Surrogate-model predictions

Crystal & Theory & Remark & W$_{sep}$ [J/m2] \\
\hline
CrB-type NiB(010) on top of hexagonal InGaO$_{3}$(0001) & ML-predicted r2SCAN+rVV10 & this method failed a lab check: work of separation & 0.89 \\
hexagonal ScB$_{2}$(10-11) on top of tetragonal SrGa$_{4}$(103) & ML-predicted r2SCAN+rVV10 & - & 1.83 \\
I41/amd YSi2(001) on P63/mmc Ru(0001) & ML-predicted r2SCAN+rVV10 & - & 4.06 \\
orthorhombic Pd$_{2}$B(110) on top of hexagonal YSi$_{2}$(11-20) & ML-predicted r2SCAN+rVV10 & - & 2.45 \\
P63/mmc Ti(0001) on Cmcm Nb2B3(111) & ML-predicted r2SCAN+rVV10 & - & 4.69 \\
hexagonal SrAg$_{5}$(0001) on top of CuAu-type NbIr(101) & ML-predicted r2SCAN+rVV10 & - & 2.74 \\
orthorhombic Ni$_{2}$Si(001) on top of tetragonal BaO$_{2}$(001) & ML-predicted r2SCAN+rVV10 & this method failed a lab check: work of separation & 3.41 \\
cubic TiRu(111) on top of CaF2-type NiSi$_{2}$(111) & ML-predicted r2SCAN+rVV10 & - & 4.35 \\
R-3c GaF3(01-12) on P2/c ScTaO4(010) & ML-predicted r2SCAN+rVV10 & - & 0.98 \\
tetragonal NbPd$_{3}$(101) on top of cubic YZn(111) & ML-predicted r2SCAN+rVV10 & - & 3.69 \\
Cd(0001)/ilmenite-type ZnTiO$_{3}$(0001) & ML-predicted r2SCAN+rVV10 & this method failed a lab check: a work of adhesion's change between two substrates & 0.8 \\
P213 CoSi(110) on Fm-3m Ni(110) & ML-predicted r2SCAN+rVV10 & - & 4.79 \\
cubic ScAl$_{3}$(100) on top of hexagonal Tc(0001) & ML-predicted r2SCAN+rVV10 & - & 4.08 \\
fcc Cu(110) on top of anosovite-type Ta$_{3}$N$_{5}$(001) & ML-predicted r2SCAN+rVV10 & this method failed a lab check: work of separation & 2.32 \\
tetragonal MgF$_{2}$(100) on top of rhombohedral TlSbTe$_{2}$(0001) & ML-predicted r2SCAN+rVV10 & - & 0.22 \\
P4/mmm MnAl(001) on I-4 Cu2ZnGeTe4(001) & ML-predicted r2SCAN+rVV10 & this method failed a lab check: work of separation & 2.17 \\